# Predictions of a model fitted to DFT for real and hypothetical materials (not simulated directly)

crystal, space group, case, functional, surface energy [J/m²]
rhombohedral NbBiBa₂S₆ (123̄2), R3̄, -, ML-r²SCAN+rVV10, 0.52
SF6, C2/m, (11-1) surface, ML-r²SCAN+rVV10, 0.10
monoclinic Al₇Ag₄Sc₃ (201̄), C2/m, -, ML-DFT-r2SCAN, 1.25
monoclinic SrOHBr (021), C2/m, -, ML-DFT-r2SCAN, 0.28
tetragonal Zn₅Pd₆ (100), I4/mmm, -, ML-DFT-r2SCAN, 1.49
orthorhombic RuLaBa₂O₅ (100), Cmc2₁, -, ML-r²SCAN+rVV10, 1.02
triclinic Ba₂SiTeAsPbO₇ (111̄), P1̄, -, ML-r²SCAN+rVV10, 0.49
monoclinic Ce₃Ba₂S₈ (111), C2/m, -, ML-r²SCAN+rVV10, 0.51
Ba2Sr2Pt, P4/mmm, (001) surface, ML-DFT-r2SCAN, 0.34
tetragonal InRh (212), P4/mmm, -, ML-DFT-PBEsol, 1.53
tetragonal Th₂YGe₂O₃ (112), I4/mmm, -, ML-r²SCAN+rVV10, 1.20
Sc2GeO5, Pnnm, (110) surface, ML-DFT-r2SCAN, 0.93
orthorhombic In₅As₃Te₃ (001), Pmm2, -, ML-DFT-r2SCAN, 0.46
Na16HgCd7Sn8Se32, I-4, (103) surface, ML-DFT-r2SCAN, 0.36
orthorhombic ordered VGe₀.₂₅Si₁.₇₅ (012), I2₁2₁2₁, -, ML-DFT-r2SCAN, 2.02
orthorhombic Rh₅VCa₂O₁₂ (011), Pna2₁, -, ML-DFT-r2SCAN, 1.43
Ca6Rh3Ga, Amm2, (111) surface, ML-DFT-r2SCAN, 0.69
hexagonal Ta₄C₂AsP (112̄0), P6̄m2, -, ML-DFT-r2SCAN, 2.26
tetragonal Ni₉WSc₂ (111), P4/mmm, -, ML-DFT-r2SCAN, 2.28
orthorhombic Ca₅W₃Hf₄ (011), Amm2, -, ML-DFT-r2SCAN, 0.79
monoclinic C₄H₃FN₂O₂ (131̄), P2₁/c, -, ML-r²SCAN+rVV10, 0.20
orthorhombic Re₅WZr₃ (111), Cmcm, -, ML-DFT-r2SCAN, 3.09
rhombohedral Fe₂ScSb₃ (112̄0), R3m, -, ML-r²SCAN+rVV10, 0.94
cubic Ti₄CO₃ (100), Pm3̄m, -, ML-DFT-r2SCAN, 1.22
tetragonal Zn₄Hg₃Mg₈BaS₁₆ (001), I4̄m2, -, ML-DFT-r2SCAN, 0.60
Li3SnBi2, I-42d, (110) surface, ML-r²SCAN+rVV10, 0.46
Mg6Cd7GaS7Cu7, R3, (3-1-21) surface, ML-DFT-r2SCAN, 0.57
tetragonal TiCo₁₆Zn₁₅S₃₂ (001), P4̄, -, ML-r²SCAN+rVV10, 1.03
monoclinic Mo₅TaHgY₉O₃₂ (011), P2, -, ML-DFT-r2SCAN, 0.86
BaCuAl, P213, (110) surface, ML-DFT-r2SCAN, 0.73
Ti7O11N2, P1, (111) surface, ML-DFT-r2SCAN, 0.95
Ti2GaFeCoNi4, Cmmm, (201) surface, ML-DFT-r2SCAN, 2.23